Surrogate-model predictions for real and hypothetical materials (not simulated directly):

- BiLa4SbN [Cmcm, #63]: ML-DFT (r2SCAN) room-temperature resistivity 116 μΩ cm
- YTa2Ga6Cu3 [I4mm]: ML-DFT (r2SCAN) room-temperature resistivity 27 μΩ cm
- Zn5Ag4Sr2 [Fmmm, #69]: ML-PBEsol+SOC room-temperature resistivity 25 μΩ cm
- Pt6Pd3CoZn2 [P-1, #2]: ML-PBEsol+SOC room-temperature resistivity 27 μΩ cm
- CuVGe [Pnma, #62]: ML-DFT (r2SCAN) room-temperature resistivity 61 μΩ cm
- HfAu4 [I4/m]: ML-PBEsol+SOC room-temperature resistivity 19 μΩ cm
- InMnPd [Cmcm, #63]: ML-DFT (r2SCAN) room-temperature resistivity 20 μΩ cm
- IrSi7 [P-6m2, #187]: ML-DFT-PBEsol room-temperature resistivity 33 μΩ cm
- Tb2Ni6ScAl9 [P6/mmm]: ML-DFT (r2SCAN) room-temperature resistivity 19 μΩ cm
- ZnV64Si31C32 [P-6m2, #187]: ML-DFT (r2SCAN) room-temperature resistivity 64 μΩ cm
- Ti4SiC3 [P3, #143]: ML-DFT-PBEsol room-temperature resistivity 25 μΩ cm
- Nb7RaO9 [Ibca, #73]: ML-DFT-PBEsol room-temperature resistivity 45 μΩ cm
- La3Ni2B2Cu3 [R-3m, #166]: ML-DFT (r2SCAN) room-temperature resistivity 64 μΩ cm
- Cu4Lu2SiSb3 [P-6, #174]: ML-DFT-PBEsol room-temperature resistivity 29 μΩ cm
- HfAs [Cmcm, #63]: ML-DFT (r2SCAN) room-temperature resistivity 44 μΩ cm
- Hf4C2AsS [Cm, #8]: ML-DFT (r2SCAN) room-temperature resistivity 24 μΩ cm
- AlNi5P [P4/mmm, #123]: ML-DFT-PBEsol room-temperature resistivity 14 μΩ cm
- Pd2Pt4Sb [P1]: ML-PBEsol+SOC room-temperature resistivity 59 μΩ cm
- V4CTe5 [C2/m, #12]: ML-DFT-PBEsol room-temperature resistivity 164 μΩ cm
- Al2Hf5Te3 [R-3m, #166]: ML-DFT (r2SCAN) room-temperature resistivity 50 μΩ cm
- Ta2LiN3 [P3112, #151]: ML-DFT (r2SCAN) room-temperature resistivity 73 μΩ cm
- Cu6Pd6Y [Immm, #71]: ML-DFT-PBEsol room-temperature resistivity 8 μΩ cm
- Zr2NbBeB5 [Amm2]: ML-DFT (r2SCAN) room-temperature resistivity 10 μΩ cm
- RuYbH3 [Pm-3m, #221]: ML-DFT (r2SCAN) room-temperature resistivity 13 μΩ cm